# Values estimated by a neural network for known or invented materials (not calculations)

We ran ML-r2SCAN meta-GGA on tetragonal La3MoN5 [No. 140] and found that its modulus of rigidity (G) is 65 GPa. We ran ML-r2SCAN meta-GGA on rhombohedral Ba5Ra2NiRh8O18 [No. 166] and found that its modulus of rigidity (G) is 43.4 GPa.